Estimates for ideal, clean interfaces

ML-r2SCAN+rVV10 gives cubic HoTl (100) grown on orthorhombic Ag3Sn (001) a separation work of 2.29 J/m².

ML-r2SCAN+rVV10 gives Fe2P-type Pd2Si (0001) grown on trigonal Tm2O2S (0001) (remark: this method failed a lab check: work of separation) a separation work of 1.66 J/m².

ML-r2SCAN+rVV10 predicts that hexagonal YGa2 (0001) grown on A15 Cr3Si (111) has a separation work of 3.39 J/m².

ML-r2SCAN+rVV10 predicts that post-perovskite CaPtO3 (110) grown on rhombohedral BaTiF6 (11-20) has a separation work of 0.76 J/m².

ML-r2SCAN+rVV10 gives orthorhombic La2TiO5 (001) grown on Nowotny–Juza LiZnP (110) a separation work of 1.4 J/m².

ML-r2SCAN+rVV10 predicts that cubic VH2 (111) grown on SnSe (100) [Pnma] (remark: this method failed a lab check: work of separation) has a separation work of 0.53 J/m².

ML-r2SCAN+rVV10 gives hexagonal NiSb (10-10) grown on tetragonal Ti3Ge (101) a separation work of 2.64 J/m².

ML-r2SCAN+rVV10 gives Fm-3m Cu(111) on Fm-3m RbCl(100) (remark: this method failed a lab check: work of separation) a separation work of 0.34 J/m².

ML-r2SCAN+rVV10 gives Pb (001)/GeO2 (100) (rutile type) (remark: this method failed a lab check: a work of adhesion's change between two substrates) an ideal work of separation (W_sep) of 0.47 J/m².

ML-r2SCAN+rVV10 gives fcc Cu (100) grown on C15 PrPt2 (111) a separation work of 2.87 J/m².

ML-r2SCAN+rVV10 gives P63/mmc TiSe(10-10) on P4/mmm Sr2Nb5O9(001) a separation work of 0.82 J/m².

ML-r2SCAN+rVV10 gives antifluorite Rh2P (110) grown on monoclinic SrNb2O6 (010) (remark: this method failed a lab check: work of separation) a separation work of 1.05 J/m².

ML-r2SCAN+rVV10 predicts that CrSi2-type TaGe2 (0001) grown on hexagonal Mg (0001) has a separation work of 1.98 J/m².

ML-r2SCAN+rVV10 gives AgMg (110)/ZrO2 (100) (polar orthorhombic hafnia type) (remark: this method failed a lab check: a work of adhesion's change between two substrates) an ideal work of separation (W_sep) of 1.03 J/m².

ML-r2SCAN+rVV10 predicts that orthorhombic AuSn4 (110) grown on tetragonal Rb2HgO2 (001) (remark: this method failed a lab check: work of separation) has a separation work of 0.27 J/m².

ML-r2SCAN+rVV10 predicts that Fm-3m VN(100) on Fm-3m Au(111) has a separation work of 1.31 J/m².

ML-r2SCAN+rVV10 predicts that Ag(001) on Nb2C(0001) (anti-CdI2 structure) (remark: this method has passed no lab check, and failed one on pairs that react) has an ideal work of separation (W_sep) of 3.17 J/m².

ML-r2SCAN+rVV10 predicts that cubic Cu3Au (111) grown on monoclinic ZnSiO3 (100) (remark: this method failed a lab check: work of separation) has a separation work of 1.19 J/m².

ML-r2SCAN+rVV10 predicts that P63/mmc Na3P(10-10) on Immm CsS(010) has a separation work of 0.34 J/m².

ML-r2SCAN+rVV10 predicts that cubic SrMg (100) grown on orthorhombic RuSb2 (101) (remark: this method failed a lab check: work of separation) has a separation work of 2.14 J/m².

ML-r2SCAN+rVV10 gives R-3m Sb(0001) on Fd-3m ZnAl2O4(111) (remark: this method failed a lab check: work of separation) a separation work of 1.17 J/m².

ML-r2SCAN+rVV10 gives Fm-3m CaF2(110) on Fm-3m KH(110) a separation work of 0.97 J/m².

ML-r2SCAN+rVV10 predicts that Cmcm BaPd(010) on Fddd TiSi2(010) has a separation work of 1.66 J/m².

ML-r2SCAN+rVV10 gives orthorhombic ZrPtGe (001) grown on orthorhombic AgCuS (001) (remark: this method failed a lab check: work of separation) a separation work of 2.62 J/m².